Properties predicted by machine learning

According to ML-r2SCAN+rVV10, non-crystalline (La₂O₃)₀.₄₈₃(Al₂O₃)₀.₂₄₁(TiO₂)₀.₂₇₆ (remark: a learned potential made the glass) has a density of 5.25 g/cm³.
According to ML-r2SCAN+rVV10 with HSE06 band edges, F-43m ZnS(110) on Pbcn CaNb2O6(100) has a valence offset (film less substrate) of 1.19 eV.